Estimated by a model fitted to DFT

## P-6m2 ZrTe(10-11) on P-31m SrSb2O6(10-11)
ML-r²SCAN+rVV10 results
remark: this method failed a lab check: work of separation
work of separation per unit area: 3.2 J m-2

## cubic TiW (100) [bcc (100)] on TaN (11-20) [P-62m]
ML-r²SCAN+rVV10 results
work of separation per unit area: 4.16 J m-2

## Pnnm CuSe2(010) on Pm-3m Fe4N(100)
ML-r²SCAN+rVV10 results
work of separation per unit area: 3.38 J m-2

## orthorhombic MgB4 (100) on cubic InP (111)A
ML-r²SCAN+rVV10 results
work of separation per unit area: 0.95 J m-2